Predictions of a model fitted to DFT for known or invented materials (not first-principles results):

1. HfTi4Te10 (space group P-3m1): ML-r2SCAN+rVV10 interband ε2 (5 eV) 7.99
2. ZnIr2PtO6 (space group P1): ML-r2SCAN+U vibrational free energy (100 K) 66.8 meV/atom